## palladium antimonide (PdSb) [P2₁/c, No. 14]
ML-DFT (r2SCAN) results
elastic constant C11: 153 GPa